Surrogate-model predictions.

TiCrP in Pnma, (210) facet
functional: ML-DFT (r2SCAN)
surface energy: 1.81 J/m²

amorphous Ge9Ga6Se85
functional: ML-DFT (r2SCAN)
remark: a learned potential made the glass
static dielectric constant: 9.0

Na$_{2}$HfF$_{6}$ in P3$_{1}$12, at 300 K
functional: ML-DFT (r2SCAN)
isotopically pure lattice thermal conductivity: 1.19 W/(m K)

BaPa$_{7}$O$_{9}$ in P4/mmm, (001) facet
functional: ML-RPBE
adsorption energy of N by RPBE: -0.92 eV